{"compound": "amorphous In29.6Mg10.4Ge1.7O58.2", "method": "ML-r²SCAN+rVV10", "remark": "a learned potential made the glass", "average bond length [Å]": 2.118}
{"compound": "amorphous Si51K41Al8 oxide", "method": "ML-r²SCAN+rVV10", "remark": "a learned potential made the glass", "average bond length [Å]": 2.289}
{"compound": "amorphous SiC:H (36 at.% Si, 43 at.% C and 21 at.% H, mass density 1.787 g cm⁻³)", "method": "ML-r²SCAN+rVV10", "remark": "a learned potential made the glass", "average bond length [Å]": 1.892}
{"compound": "amorphous titanium-arsenic-tellurium (17 at.% Ti, 54 at.% As and 29 at.% Te)", "method": "ML-r²SCAN+rVV10", "remark": "a learned potential made the glass", "average bond length [Å]": 2.550}
{"compound": "amorphous Sb39Ge4Te57", "method": "ML-r²SCAN+rVV10", "remark": "a learned potential made the glass", "average bond length [Å]": 2.879}
{"compound": "amorphous Al29.8Sr6Ti4.4O59.7", "method": "ML-r²SCAN+rVV10", "remark": "a learned potential made the glass", "average bond length [Å]": 1.992}
{"compound": "amorphous Ir58B26Hf8P8", "method": "ML-DFT (r2SCAN)", "remark": "a learned potential made the glass", "average bond length [Å]": 2.599}
{"compound": "amorphous Ga18.6Al15.7Zn7O58.6", "method": "ML-r²SCAN+rVV10", "remark": "a learned potential made the glass", "average bond length [Å]": 1.870}
{"compound": "amorphous Hf77Si16Al7 oxide", "method": "ML-r²SCAN+rVV10", "remark": "a learned potential made the glass", "average bond length [Å]": 2.035}
{"compound": "amorphous Si36.3Zr4O17.9N41.8", "method": "ML-r²SCAN+rVV10", "remark": "a learned potential made the glass", "average bond length [Å]": 1.777}
{"compound": "amorphous magnesium-niobium-tantalum-boron (43 at.% Mg, 20 at.% Nb, 12 at.% Ta and 25 at.% B)", "method": "ML-DFT (r2SCAN)", "remark": "a learned potential made the glass", "average bond length [Å]": 2.899}
{"compound": "amorphous Ta24.5Y5.7O69.8", "method": "ML-r²SCAN+rVV10", "remark": "a learned potential made the glass", "average bond length [Å]": 2.042}
{"compound": "amorphous germanium-tellurium-selenium (21 at.% Ge, 65 at.% Te and 14 at.% Se)", "method": "ML-r²SCAN+rVV10", "remark": "a learned potential made the glass", "average bond length [Å]": 2.643}
{"compound": "amorphous Mo77Ni17K6", "method": "ML-DFT (r2SCAN)", "remark": "a learned potential made the glass", "average bond length [Å]": 2.857}
{"compound": "amorphous Ti16.2Si14.8Mg3.4O65.5", "method": "ML-r²SCAN+rVV10", "remark": "a learned potential made the glass", "average bond length [Å]": 1.812}
{"compound": "amorphous Si34Al5.5O29N31.5", "method": "ML-r²SCAN+rVV10", "remark": "a learned potential made the glass", "average bond length [Å]": 1.712}
{"compound": "amorphous La15.7Ti10.4W7.4O66.5", "method": "ML-r²SCAN+rVV10", "remark": "a learned potential made the glass", "average bond length [Å]": 2.241}
{"compound": "amorphous arsenic-boron-tellurium-selenium (14 at.% As, 19 at.% B, 50 at.% Te and 17 at.% Se)", "method": "ML-r²SCAN+rVV10", "remark": "a learned potential made the glass", "average bond length [Å]": 2.498}
{"compound": "amorphous Zr71Pb20Y6Ge3 oxide", "method": "ML-r²SCAN+rVV10", "remark": "a learned potential made the glass", "average bond length [Å]": 2.193}
{"compound": "amorphous cobalt-boron-nitrogen (80 at.% Co, 15 at.% B and 5 at.% N)", "method": "ML-DFT (r2SCAN)", "remark": "a learned potential made the glass", "average bond length [Å]": 2.406}
{"compound": "amorphous As28Sn18Ni54", "method": "ML-r²SCAN+rVV10", "remark": "a learned potential made the glass", "average bond length [Å]": 2.540}
{"compound": "amorphous La17Zr9Ta8.7O65.3", "method": "ML-r²SCAN+rVV10", "remark": "a learned potential made the glass", "average bond length [Å]": 2.297}
{"compound": "amorphous Si68Ta24Ti8 oxide", "method": "ML-r²SCAN+rVV10", "remark": "a learned potential made the glass", "average bond length [Å]": 1.728}
{"compound": "amorphous Zn24.3Sn13Mg6.1O56.5", "method": "ML-r²SCAN+rVV10", "remark": "a learned potential made the glass", "average bond length [Å]": 2.026}